Rough figures, taken from calculations and perturbed at random.

Question: For the complex formed by B at the C position and Al at the Si position in 4H-silicon carbide, what is the E_bind (neutral defects, positive means attraction) in approximate HSE? Answer: 1.21 eV.
In the approximate HSE description of Li on Mg's site next to Li on Mg's site in MgO (Fm-3m), the E_bind (Li_Mg (q = -1) + Li_Mg (q = -1) -> (Li_Mg–Li_Mg) (q = -2), positive means attraction) is -0.4 eV.
What does approximate HSE give for the metastable Ec − ε(0/−) of the complex formed by S at the O position and F at the O position in α-quartz silica? about 2.2 eV.
Using approximate r²SCAN, we find that the Arrhenius activation energy for diffusion for Ru-vacancy-assisted migration of Ru-site Pt in ruthenium (P6_3/mmc, No. 194, hcp) is about 5.3 eV.
In this work, the conduction band lineup (film measured from the substrate) for cubic Ag2MoO4(111) grown on rhombohedral YOF(0001) at the approximate r2SCAN+rVV10 with HSE06 band edges level is -2.21 eV.
Turning to Ta migration by the interstitial mechanism in Ga2O3 (C2/m, β-phase, charge +3) (remark: In r2SCAN a form with the displaced host atom further from the guest, or the host further rearranged, lies up to 0.5 eV below the lowest compact form), the approximate r²SCAN upper limit on E_mig for (1 0 0) in-plane diffusion amounts to about 1.76 eV.
